Learned estimates of DFT results for possibly hypothetical materials

When As4Ba8Ir3K3Se8 [#166] is calculated with ML-r2SCAN+rVV10 shifted to the HSE06 gap, the predicted excess of the optical onset over the energy gap is 0.27 eV.